crystal, symmetry, theory, remark, result
amorphous (TeO₂)₀.₆₃(Nb₂O₅)₀.₂₈₁(Ta₂O₅)₀.₀₈₉, -, ML-r2SCAN, a learned potential made the glass, static dielectric constant 24.6
Bi2SeSN2O12, P31m, ML-r2SCAN, without LO-TO splitting, top optical phonon 1429 cm⁻¹